Within ML-r2SCAN with HSE06 band edges, the $\mathrm{V_{Se}}$ defect in yttrium copper selenide (YCuSe$_2$) in P2$_1$/c (in the growth that favours it most) (remark: further charges may be stable) is found to have a defect formation energy at mid-gap of 2.9 eV.

The $\mathrm{O_{i}}$ defect in Na$_2$SbO$_6$As in P$\bar{1}$ (in the growth that favours it most) was studied in ML-r2SCAN with HSE06 band edges (remark: further charges may be stable), where its defect formation energy at mid-gap equals 2.7 eV.

Within ML-r2SCAN with HSE06 band edges, the $\mathrm{F_{S}}$ defect in Li$_4$P$_2$S$_6$ in P$\bar{3}$m1 (in the growth that favours it most) (remark: further charges may be stable) is found to have a defect formation energy at mid-gap of 1.4 eV.

Se on Sb's site in Sb2Te3 in R-3m was studied in an ML model of the study of a defect (r2SCAN+rVV10, against HSE06's band edges) (remark: further charges may be stable), where its E$_{form}$ (mid-gap Fermi level, growth conditions favoring the defect) equals 0.8 eV.

The $\mathrm{V_{Se}}$ defect in terbium aluminum silver selenide (Tb$_4$Al$_3$Ag$_3$Se$_{12}$) in I$\bar{4}$2d was studied in an ML model of the study of a defect (r2SCAN, against HSE06's band edges) (remark: further charges may be stable), where its E$_{form}$ (mid-gap Fermi level, growth conditions favoring the defect) equals 2.3 eV.

Within ML-r2SCAN+rVV10 with HSE06 band edges, the $\mathrm{C_{As}}$ defect in lanthanum arsenide (LaAs$_2$) in P2$_1$/c (in the growth that favours it most) (remark: further charges may be stable) is found to have a defect formation energy at mid-gap of 3.5 eV.

The $\mathrm{Fr_{Hf}}$ defect in francium potassium hafnium oxide (FrKHfO$_3$) in Cmcm (in the growth that favours it most) was studied in ML-r2SCAN with HSE06 band edges (remark: further charges may be stable), where its defect formation energy at mid-gap equals 2.3 eV.

Within an ML model of the study of a defect (r2SCAN+rVV10, against HSE06's band edges), the $\mathrm{Mg_{i}}$ defect in La$_4$As$_2$S$_3$ in P$\bar{3}$m1 (remark: further charges may be stable) is found to have an E$_{form}$ (mid-gap Fermi level, growth conditions favoring the defect) of -0.8 eV.